Output of a DFT surrogate for known or invented materials (not calculations).

At the ML-HSE06 level, Ni on O's site in LaNbO4 (C2/c) (remark: further charges may be stable) shows a transition level above valence band (+1/0) of 3.4 eV.